non-crystalline Zn0.85Sr0.15O was studied in ML-r²SCAN (remark: a learned potential made the glass), where its static dielectric constant equals 12.2.